A fitted model's guesses for materials that may not exist (not simulated directly)

Q: What does ML-r2SCAN give for H-terminated diamond(110) contacted by HfSi₂?
A: The energy per unit interface area is 0.69 J/m².

Q: What does ML-r2SCAN give for Si(110) contacted by Fe₃Si, with segregated Zn?
A: The energy per unit interface area is 1.88 J/m².

Task: estimate the ML-r2SCAN result for Ni5Ga3 on 4H-SiC(0001).
Answer: energy per unit interface area 1.45 J/m²

Task: estimate the ML-r2SCAN result for CaSi on BP(110).
Answer: energy per unit interface area 0.69 J/m²

Task: estimate the ML-r2SCAN result for 3C-SiC(001) contacted by Zn.
Answer: energy per unit interface area 1.74 J/m²

Q: What does ML-r2SCAN give for InGaP₂(001) contacted by Pd₃B?
A: The energy per unit interface area is 0.26 J/m².

Task: estimate the ML-r2SCAN result for AlN(0001) contacted by Zr₂Co.
Answer: energy per unit interface area 1.56 J/m²

Q: What does ML-r2SCAN give for NbPt2 on N-terminated diamond(110)?
A: The energy per unit interface area is 5.07 J/m².

Task: estimate the ML-r2SCAN result for InAlP₂(001) contacted by VSn₂.
Answer: energy per unit interface area 0.67 J/m²

Q: What does ML-r2SCAN give for InAs(001) contacted by V₃Pt?
A: The energy per unit interface area is 0.96 J/m².

Q: What does ML-r2SCAN give for Ti4P3 on Ge(111)?
A: The energy per unit interface area is 1.05 J/m².

Task: estimate the ML-r2SCAN result for PdAs2 on Ge(110).
Answer: energy per unit interface area 0.79 J/m²